These calculated values have been blurred a little, so none is exact

{"compound": "Ge", "system": "He in interstitial configuration with charge 0, diamond-cubic", "method": "approximate HSE06", "migration barrier (in all three dimensions) [eV]": 0.13}
{"compound": "BAs", "space_group": "F-43m", "system": "interstitial Zr atoms [0], zinc-blende", "method": "approximate HSE06", "energy barrier for diffusion (excluding formation) (in all three dimensions) [eV]": 2.11}